A fitted model's guesses for materials that may not exist (not first-principles results).

According to ML-r2SCAN with HSE06 band edges, P on the Si site in CaSiP2 [I-42d, No. 122] (at the defect's most favorable μ limit) (remark: further charges may be stable) has a midgap formation energy of 1.0 eV.

At the ML-r2SCAN+rVV10 with HSE06 band edges level, Fm-3m Ag(111) on F-43m AlP(110) (remark: this method failed a lab check) shows a Schottky barrier height for electrons of 0.8 eV.

According to ML-r2SCAN+rVV10, non-crystalline 93TiO2·7Al2O3 (remark: a learned potential made the glass) has a mass density (ρ) of 3.8 g/cm^3.

According to ML-r2SCAN+rVV10, the Nb2Te2As(10-1) surface [P21/m, No. 11] has a surface formation energy of 0.4 J/m².